Approximate values: calculated results with some random noise added.

Approximate r²SCAN predicts the transition level ε(3+/0) measured from the VBM for a N-for-O substitution next to a Zr-for-La substitution (N_{O}–Zr_{La}) in A-type lanthanum oxide to be about 1.45 eV.
The short answer is that the approximate PBE0 transition level ε(6+/4+) measured from the VBM for an As-for-Ge substitution next to a N-for-O substitution (As_{Ge}–N_{O}) in tetragonal germanium dioxide (remark: As_Ge–N_O(+6) may not be converged; As_Ge–N_O(+4) has rearranged away from the named sites; As_Ge–N_O(+4) may not be converged; the host may rearrange around As_Ge–N_O(+6)) is 0.57 eV.
What does approximate r²SCAN give for the acceptor ionization energy (0/-) of a Mg-for-Cu substitution (Mg_{Cu}) in cuprite cuprous oxide (remark: the host may rearrange around Mg_Cu(-1))? about 1.1 eV.
According to approximate HSE06, the acceptor ionization energy (0/-) for a Ge-for-Si substitution next to a Sc-for-Si substitution (Ge_{Si}–Sc_{Si}) in 4H-silicon carbide (#186) equals -0.08 eV.
Entry for a Mo-for-In substitution next to a N-for-O substitution (Mo_{In}–N_{O}) in c-indium oxide (remark: the host may rearrange around Mo_In–N_O(+4)): approximate HSE06 transition level ε(4+/2+) measured from the VBM = about 0.37 eV.
In this work, the acceptor ionization energy (0/-) for a Mo-for-W substitution next to a P-for-Se substitution (Mo_{W}–P_{Se}) in 2H-tungsten diselenide at the approximate r²SCAN level is 0.2 eV.
When C on N's site next to O on N's site in h-BN (P63/mmc) (remark: at or just beyond a band edge in HSE06) is treated with approximate r²SCAN, the acceptor ionization energy (0/-) is 5.11 eV.
Approximate HSE06 predicts the transition level ε(3+/-) measured from the VBM for C on O's site next to Ta on Hf's site in HfO2 (Pca21) to be 2.7 eV.
Applied to a N-for-O substitution next to a Li interstitial (N_{O}–Liᵢ) in monoclinic hafnium oxide (#14) (remark: N_O–Li_i(+5) may not be converged), approximate r²SCAN gives the transition level ε(5+/3+) measured from the VBM as about 0.28 eV.
The approximate PBE0 value of the transition level ε(2-/3-) measured from the VBM for a Ga-for-Al substitution next to a vacancy on the Al sublattice (Ga_{Al}–V_{Al}) in corundum (alumina) (remark: Ga_Al–v_Al can rearrange into a lower defect) is 2.2 eV.
